None of the values below was calculated or measured; each is a machine-learned estimate of what the named method would yield. Some random noise has been added.

For the minimum segregation energy (interface minus semiconductor interior, at the most favourable site) for one Cu atom in an interstitial position in the interfacial region of LaSi2/SiGe(001) (remark: an idealized interface), the ML-predicted r2SCAN value is about -2.2 eV.
The dopant segregation energy (positive if the dopant prefers the semiconductor interior to every interface site) that ML-predicted r2SCAN assigns to an extra vanadium atom between lattice sites at the boundary between SiGe(001) and a film of Be (remark: an idealized interface) is -1.6 eV.
For a system consisting of a Te_{O}-H_{i} pair in monoclinic O2Zr, the ML-predicted HSE06 E_bind (neutral pair from neutral constituents, positive if bound) is about -0.1 eV.
The table lists the ML-predicted HSE06 pairing energy (positive if bound) for neutral pair from neutral constituents for the Se_{Sb}–Si_{Sb} complex in GaSb as 0.6 eV.
Estimated relaxed interfacial work of separation for an interface holding a sheet density of 8.5e14 N atoms per cm² between Ag(111) and Ni2B(112) (remark: this method has passed no lab check, and failed one on pairs that react) (ML-predicted r2SCAN+rVV10): about 1.5 J/m2.
At the ML-predicted HSE06 level, the pair binding energy (neutral pair from neutral constituents, energy cost of separating the pair) for the vacancy–copper complex (V(O)–Cu(Al)) in rhombohedral lanthanum aluminum oxide is about 5.5 eV.
Entry for the Be_Si substitutional defect placed at the PtGe (MnP type)-on-Si(111) interface (remark: an idealized interface): ML-predicted r2SCAN segregation energy (energy change on moving the dopant from inside the semiconductor to its most stable interface site) = about -1.7 eV.
For the Rh(001)/tetragonal zirconia-type HfO2(101) junction incorporating O impurities at 8.9e14 cm⁻² (remark: not checked against measurements), the impurity-modified work of separation at the ML-predicted r2SCAN level of theory is 0.4 J/m2.
Our ML-predicted r2SCAN estimate of the interface segregation energy (lowest-energy interface site minus semiconductor bulk site) for the F_i defect at the interface between Os (hcp) and Si(110) (remark: an idealized interface) is -2.21 eV.
ML-predicted r2SCAN puts the energy of segregation (dopant at the optimal interface site minus dopant in the semiconductor) for HfB2 on Si(001) with an interstitial Na atom at the interface (remark: an idealized interface) at about -1.56 eV.
Result for Zr on W's site next to interstitial N in 2H-WSe2 (P63/mmc), ML-predicted HSE06 level, binding energy (positive if they attract) (between neutral defects): about 1.2 eV.
Density functional theory with ML-predicted r2SCAN+rVV10 puts the relaxed work of adhesion for the Mo(110)/BaO-terminated BaTiO3(001) interface with S impurities at 1.3e15 cm⁻² (remark: this method failed a lab check: a work of adhesion's change between two substrates) at about 0.4 J/m2.
Method: ML-predicted HSE06; property: complex binding energy (neutral defects, energy released on pairing); structure: the tantalum–nitrogen complex (Ta_Si–N_i) in zinc blende SiGe (an ordered alloy); value: about 3.0 eV.
According to ML-predicted r2SCAN, the dopant segregation energy (positive if the dopant prefers the semiconductor interior to every interface site) for the CoSi2/Ge(001) heterointerface hosting interstitial Cl (remark: an idealized interface) equals -3.7 eV.
For the interfacial segregation energy of substitutional Ga at the junction of Pt2Ge and Si(001) (remark: an idealized interface), ML-predicted r2SCAN yields about -1.12 eV.
Entry for O on P's site next to interstitial Nb in zinc-blende GaP (F-43m): ML-predicted HSE06 binding energy of the complex (isolated defects minus complex) for neutral pair from neutral constituents = 1.4 eV.
As for an interface holding H at 1.71 monolayer coverage between Bi(0001) and B-terminated HfB2(0001) (remark: not checked against measurements), the work of separation (relaxed, with the impurity staying on whichever surface gives the lower energy) with ML-predicted r2SCAN comes out at 0.32 J/m2.
Method: ML-predicted r2SCAN; property: segregation energy (final minus initial energy as the dopant leaves the semiconductor interior for the best interface site); structure: an interface between Ta2B (relaxed from COD 1511330) and Si(001) containing interstitial Cl (remark: an idealized interface); value: about -2.4 eV.
